Machine-learning estimates, not calculations

Q: What does estimated HSE06 give for a nearest-neighbor pair of a Be_i interstitial and Nb in place of one Al atom in α-Al2O3 (remark: shallow levels aren't counted)?
A: The (+4/+3) level measured from the valence band maximum is 3.09 eV.

Task: estimate the ML-estimated HSE06 result for interstitial Mn paired with a N_i interstitial in wurtzite GaN (remark: shallow levels aren't counted).
Answer: energy of the +1/0 transition above the valence band top 2.41 eV